A fitted model's guesses (not calculations)

We ran ML-r²SCAN+rVV10 on Cr(110) on CdF2(110) (fluorite structure) (remark: this method failed a lab check) and found that its interface separation energy is 2.18 J/m^2.
When Zn(0001) on a NaCl(001) (rock salt structure) substrate is calculated with ML-r²SCAN+rVV10 (remark: this method failed a lab check), the interface separation energy is 0.29 J/m^2.
When NiAl(110) on a SrSnO3(001) (orthorhombic perovskite structure) substrate is calculated with ML-r²SCAN+rVV10 (remark: this method failed a lab check), the interface separation energy is 2.04 J/m^2.
We ran ML-r²SCAN+rVV10 on Fe(110) on a Ti-terminated Ti2SC(0001) (211 MAX structure) substrate (remark: this method failed a lab check) and found that its interface separation energy is 4.59 J/m^2.
When Nb(110) on a Ta-terminated Ta2AlC(0001) (211 MAX structure) substrate is calculated with ML-r²SCAN+rVV10 (remark: this method failed a lab check), the interface separation energy is 5.00 J/m^2.
We ran ML-r²SCAN+rVV10 on Zn(0001) on a WSi2(001) (molybdenum disilicide structure) substrate (remark: this method failed a lab check) and found that its interface separation energy is 1.85 J/m^2.
When CoAl(110) on RhSi(001) (FeSi structure) is calculated with ML-r²SCAN+rVV10 (remark: this method failed a lab check), the interface separation energy is 3.30 J/m^2.
We ran ML-r²SCAN+rVV10 on Zr(0001) on a B-terminated Mo2B(001) (CuAl2 structure) substrate (remark: this method failed a lab check) and found that its interface separation energy is 4.74 J/m^2.
When Sn(100) on LaScO3(100) (orthorhombic perovskite structure) is calculated with ML-r²SCAN+rVV10 (remark: this method failed a lab check), the interface separation energy is 0.84 J/m^2.
We ran ML-r²SCAN+rVV10 on CuZn(110) on a SnO2(110) (rutile structure) substrate (remark: this method failed a lab check) and found that its interface separation energy is 1.53 J/m^2.
We ran ML-r²SCAN+rVV10 on Sr(001) on a ZnAl2O4(001) (spinel structure) substrate (remark: this method failed a lab check) and found that its interface separation energy is 1.12 J/m^2.
We ran ML-r²SCAN+rVV10 on Ru(0001) on a B-terminated VB2(0001) (aluminium diboride structure) substrate (remark: this method failed a lab check) and found that its interface separation energy is 5.00 J/m^2.
We ran ML-r²SCAN+rVV10 on Cu(001) on a VC(110) (rock salt structure) substrate (remark: this method failed a lab check) and found that its interface separation energy is 3.65 J/m^2.
We ran ML-r²SCAN+rVV10 on Tl(0001) on a MoO3(100) (molybdite structure) substrate (remark: this method failed a lab check) and found that its interface separation energy is 0.71 J/m^2.
We ran ML-r²SCAN+rVV10 on CuAu(101) on a B-terminated ScB2(11−21) (aluminium diboride structure) substrate (remark: this method failed a lab check) and found that its interface separation energy is 3.03 J/m^2.
When Al3Sc(111) on a CaO(110) (rock salt structure) substrate is calculated with ML-r²SCAN+rVV10 (remark: this method failed a lab check), the interface separation energy is 1.63 J/m^2.
We ran ML-r²SCAN+rVV10 on Zn(0001) on a Sr-terminated SrMoO3(001) (cubic perovskite structure) substrate (remark: this method failed a lab check) and found that its interface separation energy is 1.02 J/m^2.
When K(110) on Mo2N(001) (anti-anatase structure) is calculated with ML-r²SCAN+rVV10 (remark: this method failed a lab check), the interface separation energy is 0.90 J/m^2.
When Ir(001) on a Pt2Si(101) (ThH2 structure) substrate is calculated with ML-r²SCAN+rVV10 (remark: this method failed a lab check), the interface separation energy is 3.70 J/m^2.
We ran ML-r²SCAN+rVV10 on Zn(0001) on Si-ended Mo3Si(110) (A15 structure) (remark: this method failed a lab check) and found that its interface separation energy is 2.06 J/m^2.
When W(110) on a SrVO3(110) (cubic perovskite structure) substrate is calculated with ML-r²SCAN+rVV10 (remark: this method failed a lab check), the interface separation energy is 2.32 J/m^2.
We ran ML-r²SCAN+rVV10 on Mo(110) on an OsB2(210) (ruthenium diboride structure) substrate (remark: this method failed a lab check) and found that its interface separation energy is 4.52 J/m^2.
When NiAl(110) on a MgSiN2(100) (β-NaFeO2 structure) substrate is calculated with ML-r²SCAN+rVV10 (remark: this method failed a lab check), the interface separation energy is 2.00 J/m^2.
We ran ML-r²SCAN+rVV10 on Ta(110) on a S-terminated Ti2SC(0001) (211 MAX structure) substrate (remark: this method failed a lab check) and found that its interface separation energy is 3.58 J/m^2.